Estimated by a model fitted to DFT

ML-r²SCAN+rVV10 gives MnPt(110) [P4/mmm]/YIr₂(111) [Fd3̄m] a work of separation of 3.59 J/m^2. ML-r²SCAN+rVV10 gives Ba₂TiO₄(001) [P2₁/c]/Cu₂CdGeS₄(010) [Pmn2₁] a work of separation of 0.76 J/m^2. ML-r²SCAN+rVV10 predicts that TiSi₂(021) [Cmcm]/GdGaO₃(100) [Pnma] (remark: this method failed a lab check: work of separation) has a work of separation of 1.45 J/m^2. ML-r²SCAN+rVV10 gives CaCd₂P₂(101̄1) [P3̄m1]/InS(010) [Pnnm] a work of separation of 0.73 J/m^2. ML-r²SCAN+rVV10 predicts that a film of TiN(001) on orthorhombic perovskite-structured CaTiO₃(100) (remark: this method failed a lab check: a work of adhesion's change between two substrates) has a work of separation of 1.35 J/m^2. ML-r²SCAN+rVV10 gives Nb₃Ge(111) [Pm3̄n]/NiSi₂(111) [Fm3̄m] a work of separation of 3.6 J/m^2. ML-r²SCAN+rVV10 predicts that Pnnm Ti2Se(100) on Fm-3m Pt(111) has a work of separation of 4.56 J/m^2. ML-r²SCAN+rVV10 predicts that Rb₃AuO(110) [Pm3̄m]/YAlO₃(001) [Pnma] has a work of separation of 0.44 J/m^2.